Be6Co(CN2)2N3 (space group P21212) was studied in ML-r2SCAN, where its vibrational free energy (100 K) equals 121.2 meV/atom.

Within ML-r2SCAN, Y3MnInS7 (space group P63) is found to have a vibrational free energy (100 K) of 31.7 meV/atom.

Within ML-r2SCAN, Si6P (space group R-3m) is found to have a vibrational free energy (100 K) of 59.3 meV/atom.

Na8Mg5O10 (space group Cmcm) was studied in ML-r2SCAN, where its vibrational free energy (100 K) equals 57.1 meV/atom.

C12H12N2O4 (space group P-4n2) was studied in ML-r2SCAN, where its vibrational free energy (100 K) equals 206.8 meV/atom.

Within ML-r2SCAN, CsCl-type ScPd is found to have a vibrational free energy (100 K) of 17.3 meV/atom.

Within ML-r2SCAN, SrTi(AsO4)2 (space group C2/c) is found to have a vibrational free energy (100 K) of 71.8 meV/atom.

Within ML-r2SCAN, InGa6Sn (space group Amm2) is found to have a vibrational free energy (100 K) of 10.3 meV/atom.